Approximate values from a learned model for materials that may not exist:

With ML-DFT-r2SCAN, we obtain for Sr₃ScInSb₄ in No. 8 a hole effective mass of 0.5 m_0.
Calculations on BiSc₂Te₃ in No. 164 with ML-r2SCAN+D4 yield a bulk elastic modulus of 34 GPa.
Calculations on As₂Sc₄O₉ in No. 169 with ML-r2SCAN+U yield a bulk elastic modulus of 79 GPa.
With ML-DFT-r2SCAN, we obtain for TiNi₄Pt in No. 191 a modulus of rigidity (G) of 97 GPa.
With an ML model of the study of adsorption in HSE06 (starting from r2SCAN's structures), we obtain for the Zr₂Cr₂Te₃Se₃(202̄1) surface in No. 194 a hydrogen adsorption energy calculated with the HSE06 hybrid functional of -0.3 eV.
Calculations on NiNbGa₂ in No. 38 with ML-DFT-r2SCAN yield a formation energy per atom of -0.4 eV per atom.
Calculations on calcium metasilicate in No. 15 with ML-r2SCAN0 yield a static k value of 8.
Calculations on Cs₂PaNH₄ in No. 99 with ML-HSEsol yield an estimated energy band gap of 2.6 eV.